Read every value below as a machine-learned estimate of what the stated method would give, not as a calculation or measurement. Some random noise has been added.

The pair binding energy (energy of the isolated neutral defects minus that of the neutral pair) that ML-estimated HSE06 assigns to the nearest-neighbour pair of a single S interstitial and the Sb-on-As substitution in zinc-blende AlAs is 0.3 eV.
Here the binding energy for a pair of adjacent defects in α-quartz SiO2 comprising the Ga-on-Si substitution and a single C interstitial (remark: all defects neutral) is given by ML-estimated HSE06 as 2.53 eV.
Result for substitutional Be on the W site and substitutional As on the W site side by side in bulk 2H-WS2, ML-estimated HSE06 level, binding energy (drop in energy from two distant neutral defects to one neutral pair): 0.85 eV.
Entry for N occupying one As site and the Cu_i defect on neighbouring sites in zinc-blende AlAs: ML-estimated HSE06 pair binding strength (energy by which the neutral pair lies below its separate neutral constituents) = about 0.59 eV.
Note that the ML-estimated HSE06 pair binding energy for a pair of adjacent defects in C comprising one Co atom in place of a host C atom and a single Mn interstitial (remark: all defects neutral) is 4.8 eV.
Property: neutral complex binding energy; system: Te on the O sublattice next to an interstitial Cr atom in SnO2; ML-estimated HSE06 value: 0.49 eV.
If you need the pair stabilization energy (energy saved by combining two neutral defects into a neutral complex) for the Bi_As substitutional defect directly beside substitutional Sb on the As site in BAs, ML-estimated HSE06 gives 0.0 eV.
